# Estimates from a network trained on simulations for real and hypothetical materials (not simulated directly)

At the ML-DFT-r2SCAN level, cubic GaZr₄Sm in F-43m, #216 shows an intensity reflection coefficient at 633 nm of 59.2 %.